Estimated by a model fitted to DFT

ML-HSE run on monoclinic HfO2 (space group P21/c), Al on Hf's site next to As on O's site finished: binding energy (positive = bound) for (Al_{Hf}-As_{O})[0] formed from Al_{Hf}[-] + As_{O}[+] = 1.75 eV
ML-HSE run on 2H-WSe2 (space group P63/mmc), Ga on W's site next to O on Se's site finished: binding energy (positive = bound) for (Ga_{W}-O_{Se})[2-] formed from Ga_{W}[2-] + O_{Se}[0] = 0.26 eV
ML-predicted HSE run on wurtzite beryllium monoxide (space group P6_3mc), C_{i}-C_{Be} complex finished: binding energy (positive = bound) for (C_{Be}-C_{i})[+] formed from C_{Be}[+] + C_{i}[0] = 4.58 eV
ML-HSE run on cubic BAs (space group F-43m), Ge on B's site next to P on B's site finished: binding energy (positive = bound) for neutral pair from neutral constituents = 0.08 eV
ML-HSE run on rutile germanium oxide (space group P4_2/mnm), V_{O}-In_{Ge} complex finished: binding energy (positive = bound) for neutral pair from neutral constituents = 3.1 eV
ML-HSE run on 4H-carborundum, Si_{C}-In_{Si} complex finished: binding energy (positive = bound) for (In_{Si}-Si_{C})[-] formed from In_{Si}[-] + Si_{C}[0] = -0.36 eV
ML-HSE run on MgO (magnesium monoxide) (space group Fm-3m), Co_{i}-N_{O} complex finished: binding energy (positive = bound) for n-type limit, EF = Ec = 0.12 eV
ML-predicted HSE run on bixbyite indium sesquioxide (space group Ia-3), Cl_{i}-Al_{In} complex finished: binding energy (positive = bound) for Fermi level at the host's own trapped hole's level = 0.18 eV
ML-predicted HSE run on beta-gallia (space group C2/m), Cu_{i}-Zr_{Ga} complex finished: binding energy (positive = bound) for (Zr_{Ga}-Cu_{i})[3+] formed from Zr_{Ga}[+] + Cu_{i}[2+] = -0.74 eV
estimated HSE run on diamond cubic Si (space group Fd-3m), Ag on Si's site next to interstitial C finished: binding energy (positive = bound) for neutral pair from neutral constituents = 1.44 eV
ML-estimated HSE run on theta-aluminium oxide, Na_{Al}-As_{O} complex finished: binding energy (positive = bound) for (As_{O}-Na_{Al})[-] formed from As_{O}[+] + Na_{Al}[2-] = 1.86 eV
ML-predicted HSE run on diamond-cubic germanium (space group Fd-3m), Zn_{Ge}-As_{Ge} complex finished: binding energy (positive = bound) for neutral pair from neutral constituents = 1.62 eV
surrogate HSE run on rhombohedral lanthanum aluminum oxide (space group R-3c), Mn_{i}-O_{Al} complex finished: binding energy (positive = bound) for neutral pair from neutral constituents = 2.86 eV
ML-estimated HSE run on CuAu-I ordered InGaAs2 (space group P-4m2), Y on In's site next to interstitial F, an ordered alloy finished: binding energy (positive = bound) for neutral pair from neutral constituents = 0.38 eV
surrogate HSE run on InGaZnO4 (space group P2/m), P on In's site next to interstitial Cr, an ordered alloy finished: binding energy (positive = bound) for neutral pair from neutral constituents = 1.23 eV
ML-HSE run on zircon (ZrSiO4), K_{i}-W_{Zr} complex finished: binding energy (positive = bound) for (W_{Zr}-K_{i})[3-] formed from W_{Zr}[2-] + K_{i}[-] = 1.38 eV
ML-estimated HSE run on HfZrO4 (hafnium zirconate) (space group Pc), Sc_{Hf}-Sb_{Hf} complex, ordered alloy finished: binding energy (positive = bound) for (Sb_{Hf}-Sc_{Hf})[2-] formed from Sb_{Hf}[-] + Sc_{Hf}[-] = -0.04 eV
ML-predicted HSE run on tetragonal strontium titanium oxide (space group I4/mcm), S_{O}-Ca_{Ti} complex finished: binding energy (positive = bound) for (Ca_{Ti}-S_{O})[2+] formed from Ca_{Ti}[2-] + S_{O}[4+] = 0.73 eV
estimated HSE run on beta-trisilicon tetranitride, K_{i}-Sc_{Si} complex finished: binding energy (positive = bound) for (Sc_{Si}-K_{i})[0] formed from Sc_{Si}[-] + K_{i}[+] = 0.88 eV
ML-estimated HSE run on cubic indium monophosphide (space group F-43m), Nb_{In}-Cd_{In} complex finished: binding energy (positive = bound) for (Cd_{In}-Nb_{In})[0] formed from Cd_{In}[-] + Nb_{In}[+] = 0.35 eV
ML-estimated HSE run on monoclinic zirconium oxide (space group P2_1/c), Sn_{Zr}-Ca_{Zr} complex finished: binding energy (positive = bound) for (Ca_{Zr}-Sn_{Zr})[2-] formed from Ca_{Zr}[2-] + Sn_{Zr}[0] = 0.16 eV
ML-predicted HSE run on wurtzite gallium mononitride (space group P6_3mc), V_{Ga}-Se_{N} complex finished: binding energy (positive = bound) for (Se_{N}-V_{Ga})[2-] formed from Se_{N}[+] + V_{Ga}[3-] = 3.13 eV
ML-estimated HSE run on quartz (silicon(IV) oxide) (space group P3_221), Na_{i}-N_{i} complex finished: binding energy (positive = bound) for (N_{i}-Na_{i})[3+] formed from N_{i}[2+] + Na_{i}[+] = -1.6 eV
ML-predicted HSE run on zinc-blende SiGe, Pd_{Ge}-As_{Ge} complex, ordered alloy finished: binding energy (positive = bound) for (As_{Ge}-Pd_{Ge})[0] formed from As_{Ge}[+] + Pd_{Ge}[-] = 0.38 eV
estimated HSE run on rutile tin(IV) oxide (space group P4_2/mnm), C_{i}-Zr_{Sn} complex finished: binding energy (positive = bound) for (Zr_{Sn}-C_{i})[4+] formed from Zr_{Sn}[0] + C_{i}[4+] = 0.62 eV
estimated HSE run on cubic gallium monoarsenide, Re_{Ga}-B_{Ga} complex finished: binding energy (positive = bound) for (B_{Ga}-Re_{Ga})[2+] formed from B_{Ga}[0] + Re_{Ga}[2+] = -0.03 eV
ML-predicted HSE run on sinoite (disilicon dinitride oxide), Se_{O}-Fe_{Si} complex finished: binding energy (positive = bound) for (Fe_{Si}-Se_{O})[-] formed from Fe_{Si}[-] + Se_{O}[0] = 0.51 eV
surrogate HSE run on cubic diamond (carbon), Cl_{i}-Al_{C} complex finished: binding energy (positive = bound) for (Al_{C}-Cl_{i})[0] formed from Al_{C}[-] + Cl_{i}[+] = 2.12 eV
ML-HSE run on rutile titanium(IV) oxide (space group P4_2/mnm), Sr_{Ti}-Li_{Ti} complex finished: binding energy (positive = bound) for EF = Ev + Eg/2 = -0.27 eV
ML-estimated HSE run on alpha-tin(II) oxide (space group P4/nmm), Cu_{i}-C_{O} complex finished: binding energy (positive = bound) for EF = Ev + Eg/2 = 0.41 eV